Neural-network predictions for known or invented materials (not simulated directly)

CsScSe2 (R3m); ML-r2SCAN meta-GGA; hole DOS mass mdh: 1.54 m_e
amorphous Ge19Te76Se5; ML-r²SCAN+rVV10 (remark: a learned potential made the glass); average atomic coordination: 2.5
tetragonal Mg8Rh4Sr (I4/mmm); ML-r2SCAN meta-GGA; real permittivity ε′ at 633 nm: -4.3
MgHgCa2S4 (P21), at 300 K; ML-r2SCAN meta-GGA; anharmonic phonon line width in % of frequency (heat-capacity-weighted average): 3.57